Surrogate-model predictions

## MgCu2-type YNi2 (100)/orthorhombic LiB3O5 (100)
ML-r²SCAN+rVV10 results
remark: this method failed a lab check: work of separation
work of separation: 1.6 J/m²

## trigonal Sc2C (0001)/tetragonal CuAl2 (110)
ML-r²SCAN+rVV10 results
work of separation: 2.8 J/m²

## γ-Ni (111)/orthorhombic Cu3Sn (001)
ML-r²SCAN+rVV10 results
work of separation: 3.1 J/m²

## tetragonal FePt (001)/loellingite FeAs2 (010)
ML-r²SCAN+rVV10 results
remark: this method failed a lab check: work of separation
work of separation: 3 J/m²

## CrB-type NiB (110)/cubic ScSb (100)
ML-r²SCAN+rVV10 results
work of separation: 2.2 J/m²

## hexagonal Nd (0001)/cubic NaF (100)
ML-r²SCAN+rVV10 results
remark: this method failed a lab check: work of separation
work of separation: 0.5 J/m²

## tetragonal Sn (110)/trigonal SrMg2Bi2 (0001)
ML-r²SCAN+rVV10 results
remark: this method failed a lab check: work of separation
work of separation: 0.7 J/m²

## P63/m AcCl3(10-10) on Fm-3m KF(100)
ML-r²SCAN+rVV10 results
work of separation: 0.3 J/m²

## Pm-3m YbHg(110) on Fm-3m GeTe(110)
ML-r²SCAN+rVV10 results
remark: this method failed a lab check: work of separation
work of separation: 1.4 J/m²

## F-43m NiMnSb(100) on I-43d Cu15Si4(100)
ML-r²SCAN+rVV10 results
work of separation: 2.9 J/m²

## cubic LaRh2 (110)/monoclinic ZrSe3 (001)
ML-r²SCAN+rVV10 results
remark: this method failed a lab check: work of separation
work of separation: 1.9 J/m²

## face-centered cubic Ac (100)/cubic KBr (100)
ML-r²SCAN+rVV10 results
remark: this method failed a lab check: work of separation
work of separation: 0.3 J/m²

## Tl(0001) on TiO2-ended BaTiO3(001) (cubic perovskite structure)
ML-r²SCAN+rVV10 results
remark: this method failed a lab check: a work of adhesion's change between two substrates
work of separation: 0.7 J/m²

## tetragonal HfSiS (001)/cubic YZn (111)
ML-r²SCAN+rVV10 results
work of separation: 1.3 J/m²

## orthorhombic AuSn4 (010)/tetragonal BPO4 (100)
ML-r²SCAN+rVV10 results
remark: this method failed a lab check: work of separation
work of separation: 0.3 J/m²

## Be (0001)/W-terminated WC (0001) stack
ML-r²SCAN+rVV10 results
remark: this method has passed no lab check, and failed one on pairs that react
work of separation: 4.6 J/m²

## hexagonal NbSe2 (0001)/tetragonal CuAl2 (101)
ML-r²SCAN+rVV10 results
work of separation: 1.2 J/m²

## P63mc BeO(10-10) on Pbam Ca2SnO4(010)
ML-r²SCAN+rVV10 results
work of separation: 1.1 J/m²

## orthorhombic FeAl6 (111)/tetragonal PtS (001)
ML-r²SCAN+rVV10 results
remark: this method failed a lab check: work of separation
work of separation: 2.1 J/m²

## Im-3m Ta(110) on Pm-3m LaPb3(111)
ML-r²SCAN+rVV10 results
work of separation: 2.5 J/m²

## Fe (110)/Mo5Si3 (101) stack
ML-r²SCAN+rVV10 results
remark: this method has passed no lab check, and failed one on pairs that react
work of separation: 4.3 J/m²

## PbFCl-type NdSF (001)/cubic SnF3 (100)
ML-r²SCAN+rVV10 results
work of separation: 0.5 J/m²

## L12 VRh3 (100)/B1 LuN (100)
ML-r²SCAN+rVV10 results
remark: this method failed a lab check: work of separation
work of separation: 2.4 J/m²

## NiAl (110)/NbN (110) stack
ML-r²SCAN+rVV10 results
remark: this method has passed no lab check, and failed one on pairs that react
work of separation: 2.8 J/m²